Estimated by a model fitted to DFT

ML-predicted r2SCAN+rVV10 run on Fm-3m Ir(100) on R-3 NaBiO3(0001) (remark: this method failed a lab check: work of separation) finished: work of separation W_sep = 2.69 J m⁻²
ML-predicted r2SCAN+rVV10 run on CoAl (100) (Pm-3m)/NaCl (110) (Fm-3m) junction (remark: this method failed a lab check: work of separation) finished: work of separation W_sep = 1.07 J m⁻²
ML-predicted r2SCAN+rVV10 run on Ni2Si (100) (Pnma)/PbTi3O7 (100) (P2_1/m) junction (remark: this method failed a lab check: work of separation) finished: work of separation W_sep = 1.09 J m⁻²
ML-predicted r2SCAN+rVV10 run on InTe (100) (Fm-3m)/LuNiSb (100) (F-43m) junction (remark: this method failed a lab check: work of separation) finished: work of separation W_sep = 1.71 J m⁻²